Estimates, from a fitted model

For each compound: ML-estimated mean atomic volume [Å³]; ML-estimated formation energy [eV/at.]
EuDy2PaBiO8 14.61 -3.39
Pr2SeOU4 23.5 -1.04
HUBO5 12.76 -2.64
ThAgTeO7 14.21 -1.80
UTePb2S8 (P21/c) 25.2 -0.62
KU2Te6 32.7 -0.95
NpCsSe2 33.8 -1.72
thorium pyrophosphate (Pna21) 14.38 -3.09
Y6UO12 14.20 -3.86
Cl9GeO5Pa3 23.8 -2.49
Th2Sm2S7 22.7 -2.30
In0.95Au0.05Rh2U2 20.7 -0.55
KPu5 32.8 -0.02
UAsP (P4/nmm) 20.0 -0.96
Th2Bi0.1B0.9PO8 12.85 -3.41
U2Se4I2O11 19.09 -1.67
KRbThSe3 34.0 -1.78
NaU2Cl5 26.0 -2.12
UGaC 16.09 -0.41
ThCd 27.9 -0.21
UNiC6O14 14.29 -1.69
Cr3CuS12Th (P63/m) 19.69 -0.86
ThN2H2CO8 12.14 -1.34
UNi2Sn2 19.07 -0.39